ML-HSE06+SOC predicts that a Si/Si₀.₂₈₁₂₅Ge₀.₅₉₃₇₅Sn₀.₁₂₅ heterostructure, (001) orientation, at the in-plane lattice constant of Si₀.₂₅Ge₀.₇₅ (remark: this method failed a lab check) has a CBM of the second layer relative to the first layer of 0.65 eV.